Output of a DFT surrogate for real and hypothetical materials (not first-principles results).

Compound  Theory  Remark  E_F − E_v at the interface [eV]
ZrMo2 on SiGe(110)  ML-r2SCAN with HSE06 band edges  this method failed a lab check  0.48